crystal; theory; remark; interfacial cleavage energy [J m⁻²]
Bi(0001)/bixbyite-structured Y2O3(110); ML-r2SCAN+rVV10; this method failed a lab check; 0.5
Rh(001)/antifluorite-structured Li2O(110); ML-r2SCAN+rVV10; this method failed a lab check; 1.6
Ir(111)/C40-structured NbSi2(0001); ML-r2SCAN+rVV10; this method failed a lab check; 5.4
Cd(0001)/zabuyelite-structured Li2CO3(001); ML-r2SCAN+rVV10; this method failed a lab check; 0.3
NiAl(110)/ruthenium diboride-structured OsB2(210); ML-r2SCAN+rVV10; this method failed a lab check; 3.1
Ta(110) on LiYF4(112) (scheelite structure); ML-r2SCAN+rVV10; this method failed a lab check; 0.8
Rh(001)/fluorite-structured SrF2(111); ML-r2SCAN+rVV10; this method failed a lab check; 0.6
K(110)/B-type pentoxide-structured Ta2O5(110); ML-r2SCAN+rVV10; this method failed a lab check; 1.0